Properties predicted by machine learning for real and hypothetical materials (not first-principles results)

When Ti$_{0.24}$Te$_{0.76}$ glass is calculated with ML-r2SCAN with HSE06's shift (remark: a learned potential made the glass; this method failed a lab check), the estimated optical band gap E$_{g}$ from the Tauc plot is 0.92 eV.
We ran ML-r2SCAN+U on trigonal MgCo$_{2}$O$_{3}$ (P-3m1) and found that its B$_{0}$ is 186 GPa.
When amorphous Te41Al25In22Sn12 oxide is calculated with ML-r2SCAN+rVV10 (remark: a learned potential made the glass), the E is 78 GPa.
We ran ML-r2SCAN meta-GGA on orthorhombic Yb$_{5}$Ga$_{2}$N$_{4}$ (Cmce) and found that its average linear thermal expansion coefficient at 300 K is 10.3 ppm/K.
When tetragonal La$_{3}$Zr$_{14}$Ga$_{2}$Fe$_{7}$Tc$_{7}$Mo$_{7}$ (I4mm) is calculated with ML-r2SCAN meta-GGA, the B$_{0}$ is 127 GPa.
We ran ML-r2SCAN meta-GGA on monoclinic Sb$_{3}$TeMo$_{7}$O$_{26}$ (P2$_{1}$) and found that its estimated electronic band gap is 0.50 eV.
When orthorhombic Al$_{4}$Ag$_{3}$Pt$_{6}$AuO$_{14}$ (Pccn) is calculated with ML-r2SCAN meta-GGA, the heat of formation is -1.45 eV/atom.
When monoclinic GaSbTeAs$_{2}$ (P2$_{1}$/c) is calculated with ML-HSE06 hybrid DFT, the estimated electronic band gap is 0.80 eV.
When monoclinic In$_{7}$GaO$_{12}$ (C2/c) is calculated with ML-HSE06 hybrid DFT, the low-frequency dielectric constant is 11.8.
When barium titanate/NaTa$_{x}$Nb$_{1-x}$O$_{3}$ (x = 0.5) on PbGeO$_{3}$(001) is calculated with an ML model of a dielectric-dependent hybrid + spin-orbit coupling (remark: this method failed a lab check), the band offset VBM(BaTiO$_{3}$) − VBM(NaTa$_{0.5}$Nb$_{0.5}$O$_{3}$) is 0.58 eV.
We ran ML-r2SCAN+rVV10 on tetragonal IrSO$_{5}$ (I4/mmm) and found that its heat of formation is -0.93 eV/atom.
We ran ML-r2SCAN with HSE06 band edges on gallium phosphide (110) covered by YPd$_{3}$ (remark: this method failed a lab check) and found that its φ$_{Bn}$ is 1.28 eV.
We ran ML-r2SCAN meta-GGA on the dilute limit of Ta doping in tetragonal tin (Sn) (I4$_{1}$/amd) and found that its solution enthalpy referenced to the pure solute element is 2.21 eV.
When monoclinic Bi$_{4}$SeS$_{5}$ (Pm) is calculated with ML-r2SCAN and r2SCAN+rVV10, the low-frequency dielectric constant is 69.
When tetragonal silver gallium sulfide (101) contacted by body-centered cubic niobium(110) is calculated with ML-r2SCAN+rVV10 with HSE06 band edges (remark: this method failed a lab check), the φ$_{Bn}$ is 0.65 eV.
We ran ML-r2SCAN, quasi-harmonic to first order on orthorhombic Sc$_{5}$Bi$_{3}$O$_{15}$ (Pnma) and found that its direction-averaged linear expansion coefficient α$_{L}$(300 K) computed with the r2SCAN functional is 7.3 ppm/K.
We ran ML-r2SCAN+rVV10 on chromium(110)/strontium stannate (001) (remark: this method failed a lab check) and found that its W$_{sep}$ is 3.26 J/m².
We ran ML-r2SCAN meta-GGA on In$_{0.44}$Zn$_{0.44}$Sn$_{0.12}$O$_{1.34}$ glass (remark: a learned potential made the glass) and found that its low-frequency dielectric constant is 15.0.
When Hg$_{0.0625}$Zn$_{0.125}$Cd$_{0.8125}$S$_{0.5}$Se$_{0.1875}$Te$_{0.3125}$/zinc telluride on GaAs(110) is calculated with ML-HSE06 + spin-orbit coupling (remark: this method failed a lab check), the band offset VBM(Hg$_{0.0625}$Zn$_{0.125}$Cd$_{0.8125}$S$_{0.5}$Se$_{0.1875}$Te$_{0.3125}$) − VBM(ZnTe) is -0.60 eV.
We ran ML-r2SCAN meta-GGA on SiScO$_{x}$N$_{y}$ glass (Si:Sc = 86:14, O:N = 67:33) (remark: a learned potential made the glass) and found that its formation energy is -2.31 eV/atom.
When Si$_{0.6}$Al$_{0.29}$P$_{0.07}$Mg$_{0.04}$O$_{1.85}$ glass is calculated with ML-r2SCAN with HSE06's shift (remark: a learned potential made the glass; this method failed a lab check), the estimated optical band gap E$_{g}$ from the Tauc plot is 6.75 eV.
We ran ML-r2SCAN+rVV10 with HSE06 band edges on the tetragonal strontium tungstate (001)/monoclinic barium orthotitanate (001) heterointerface, lattice match 2 and found that its band offset VBM(SrWO$_{4}$) − VBM(Ba$_{2}$TiO$_{4}$) is -1.59 eV.
When CuAu(101) on La2SiO5(100) (X1 oxyorthosilicate structure) is calculated with ML-r2SCAN+rVV10 with HSE06 band edges, the φ$_{Bn}$ is 3.19 eV.
We ran an ML model of a learned potential on SrGaScO$_{x}$N$_{y}$ glass (Sr:Ga:Sc = 59:36:5, O:N = 68:32) and found that its specific mass is 4.34 g/cc.